{"formula": "Ba2ZrO4", "sg": "I4/mmm", "xc": "ML-r2SCAN0", "electronic part of the relative permittivity (ε_el)": 3.72}
{"formula": "Hf2O(SeO4)", "sg": "C2/m", "xc": "ML-r²SCAN", "electronic part of the relative permittivity (ε_el)": 4.22}
{"formula": "Cs3GaSe3", "sg": "P2_1/c", "xc": "ML-r²SCAN", "ε_∞ (r2SCAN)": 3.86}
{"formula": "AgIn5Se4S4", "sg": "C2/c", "xc": "ML-r²SCAN", "ε_∞ (r2SCAN)": 7.30}